compound  space group  functional  electron effective mass m* [m₀]
HgAcCsSe3  Cmcm, no. 63  ML-r2SCAN+rVV10  0.273
Ag5(BF4)2F4  P-1  ML-DFT (r2SCAN)  11.5
RbTlCaH6  P312  ML-r2SCAN+rVV10  0.51
CsTlBeBr4  P21/m  ML-r2SCAN+U+rVV10  0.83
K2Hg2(SO4)3  Cmce  ML-DFT (r2SCAN)  0.67
C<sub>6</sub>H<sub>2</sub>O<sub>2</sub>Br<sub>4</sub>·3H<sub>2</sub>O  P-1  ML-r2SCAN+rVV10  5.2
BaRh<sub>2</sub>(V<sub>2</sub>O<sub>7</sub>)<sub>2</sub>  P-1  ML-DFT (r2SCAN)  3.1
LiRbAl2Cl8  P321  ML-r2SCAN+rVV10  0.48